Crystal & Space group & Functional & Result \\
\hline
Ni₃VO₄(AsO₄) & C2/m, monoclinic & ML-HSE06 hybrid DFT & clamped-ion dielectric permittivity ε(∞) 4.15 \\
Ga9Ge2O16(BO3) & Cm & ML-HSE06 hybrid DFT & clamped-ion dielectric permittivity ε(∞) 3.29 \\
CaGaSiAs3 & Cc & ML-r2SCAN and r2SCAN+rVV10 & clamped-ion dielectric permittivity ε(∞) 10.3 \\
MgCoOSe & P6₃mc, hexagonal & ML-HSE06 hybrid DFT & clamped-ion dielectric permittivity ε(∞) 5.24 \\
barium titanium rhenium oxide Ba₅Ti₂Re₂O₁₃ & Cmcm, orthorhombic & ML-r2SCAN meta-GGA & optical dielectric constant calculated with r2SCAN 6.69 \\
rubidium indium tungsten oxide RbInW₂O₈ & C2/c, monoclinic & ML-HSE06, on the structure from r2SCANh & ε∞ (HSE06) 3.76 \\
Ba4Be2GeSi3O14 & Cm & ML-r2SCAN meta-GGA & clamped-ion dielectric permittivity ε(∞) 2.95 \\
CeTh7O16 & Cmc21 & ML-HSE06 hybrid DFT & clamped-ion dielectric permittivity ε(∞) 4.41 \\
Ca₂Cu₆RhAuS₃O₁₈ & R3c, rhombohedral & ML-HSE06 hybrid DFT & clamped-ion dielectric permittivity ε(∞) 3.72 \\
CaSO₄ & P3₁21, trigonal & ML-r2SCAN meta-GGA & optical dielectric constant calculated with r2SCAN 2.53 \\
ordered SnSe₀.₂₅S₀.₇₅ & R3, rhombohedral & ML-HSE06 hybrid DFT & clamped-ion dielectric permittivity ε(∞) 10.4 \\
zinc titanium niobium oxide ZnTiNb₂O₈ & C2/c, monoclinic & ML-r2SCAN meta-GGA & optical dielectric constant calculated with r2SCAN 5.60 \\
ordered Mg₀.₅Hg₀.₅SrSe₂ & I4̄2m, tetragonal & ML-r2SCAN meta-GGA & optical dielectric constant calculated with r2SCAN 5.89 \\
ordered AlSb₀.₂₅As₀.₇₅ & P4̄3m, cubic & ML-r2SCAN meta-GGA & clamped-ion dielectric permittivity ε(∞) 8.9 \\
beryllium zinc telluride BeZnTe₂ & Pna2₁, orthorhombic & ML-r2SCAN meta-GGA & optical dielectric constant calculated with r2SCAN 7.31 \\
silver titanium selenide Ag₂Ti₄Se₉ & C2/m, monoclinic & ML-r2SCAN meta-GGA & clamped-ion dielectric permittivity ε(∞) 15.5 \\
La12SnGe4S28 & P1 & ML-r2SCAN and r2SCAN+rVV10 & clamped-ion dielectric permittivity ε(∞) 6.55 \\
CsScCdTe3 & Cmcm & ML-r2SCAN meta-GGA & optical dielectric constant calculated with r2SCAN 6.90 \\
cesium potassium mercury arsenide Cs₂K₂HgAs₂ & R3̄m, rhombohedral & ML-r2SCANh & clamped-ion dielectric permittivity ε(∞) 4.55 \\
Ho₂Cu(SeO₄)₂(TeO₃)₂ & P1̄, triclinic & ML-HSE06 hybrid DFT & clamped-ion dielectric permittivity ε(∞) 3.44 \\
ScPtSbO₆ & P1̄, triclinic & ML-r2SCAN+U and HSE06 & clamped-ion dielectric permittivity ε(∞) 4.88 \\
zinc beryllium oxide Zn₂BeO₃ & Cmc2₁, orthorhombic & ML-r2SCAN meta-GGA & clamped-ion dielectric permittivity ε(∞) 3.71 \\
Li₄Hf₃MnSb₃PO₂₀ & P2₁/c, monoclinic & ML-HSE06 hybrid DFT & clamped-ion dielectric permittivity ε(∞) 3.75 \\
CrSeO3 & R-3 & ML-r2SCAN+U and HSE06 & clamped-ion dielectric permittivity ε(∞) 4.11 \\